amorphous Ge24Te76 was studied in an ML model of a learned potential, where its ρ equals 5.3 g/cm^3. Within an ML model of a learned potential, a-SiAlLaOxNy (Si:Al:La = 54:42:4, O:N = 70:30) is found to have a ρ of 3.0 g/cm^3.